At the ML-r²SCAN level, TcKLi2Cl8 [C2/m] shows a mh of 3 m₀. At the ML-HSE06 level, ZrNiS2 [Pnma] shows a predicted bandgap energy of 0.6 eV. At the ML-r²SCAN+rVV10 level, AuOF [Pnma] (T = 300 K) shows a lattice thermal conductivity without isotope scattering of 6 W/(m K). According to ML-r²SCAN, BiO4N [Aem2] has a conduction-band effective mass of 1.4 m₀.